Surrogate-model predictions

HfO2 (hafnium oxide) (space group Pca2_1), defect pair of Hf-site Mg and a Be interstitial by estimated HSE06 -> association energy (neutral defects, energy released on pairing) 8 eV
4H-silicon carbide (space group P6_3mc), defect pair of C-site N and Si-site S by estimated HSE06 -> association energy (N_{C} (q = +1) + S_{Si} (q = 0) -> (N_{C}-S_{Si}) (q = +1), energy released on pairing) 1.33 eV